## Li(110) on TiO2-ended BaTiO3(001) (cubic perovskite structure)
ML-r2SCAN+rVV10 results
remark: this method failed a lab check
ideal work of separation: 2.21 J m-2

## AgC$_3$O$_5$N$_5$ in P2$_1$/c, #14, single N ↔ Ag site swap, charge: 0
ML-r2SCAN meta-GGA results
ΔE for site exchange of a nearby atom pair: 2.54 eV